{"formula": "MgB2/CdS(10-10) interface", "xc": "ML-r2SCAN with HSE06 band edges", "remark": "this method failed a lab check", "ΦBn [eV]": 0.04}
{"formula": "Pb(111) coating on ZrC(110)", "xc": "ML-r2SCAN+rVV10", "remark": "this method failed a lab check", "separation work [J/m²]": 2.29}
{"formula": "LaCeI3Cl3", "sg": "P3m1", "xc": "ML-r2SCAN+D4", "predicted band-gap energy [eV]": 1.18}
{"formula": "Mg7Pt", "sg": "P-6m2", "xc": "ML-r2SCAN meta-GGA", "modulus of rigidity [GPa]": 25.7}
{"formula": "MgSn(NH3)2(OH)6", "sg": "P-1, triclinic", "xc": "ML-r2SCAN+rVV10", "K0 [GPa]": 31.7}
{"formula": "AlSb (aluminum antimonide)", "sg": "P63/mmc, hexagonal", "case": "(10-12) facet", "xc": "ML-r2SCAN meta-GGA", "γ_surf [J/m²]": 0.43}
{"formula": "glassy Ti/La-doped HfO2 (15 cation % Ti and 8 cation % La)", "xc": "ML-r2SCAN+rVV10", "remark": "a learned potential made the glass", "mass density (ρ) [g cm⁻³]": 8.45}
{"formula": "GaNbO4", "sg": "C2/m", "case": "(001) surface", "xc": "an ML model of the study of adsorption in HSE06 (starting from r2SCAN's structures)", "HSE06 adsorption energy of OH [eV]": 2.21}
{"formula": "Ir(111) coating on C-ended MoC(0001)", "xc": "ML-r2SCAN+rVV10", "remark": "this method failed a lab check", "separation work [J/m²]": 5.78}
{"formula": "Mg2RhAu", "sg": "Fm-3m, cubic", "xc": "ML-DFT (PBEsol)", "modulus of rigidity [GPa]": 38.9}
{"formula": "ML WSe2 covered by a-Ge0.9Dy0.1O1.95", "xc": "ML-r2SCAN with hybrid band edges", "remark": "a learned potential made the glass; this method failed a lab check; 4f levels left out", "barrier height for electrons going from WSe2 to Ge0.9Dy0.1O1.95 [eV]": -0.10}
{"formula": "CrGe4", "sg": "P4/mmm, tetragonal", "case": "Cr and Ge on each other's sites, charge: 0", "xc": "ML-r2SCAN meta-GGA", "formation energy of a close antisite pair [eV]": 2.06}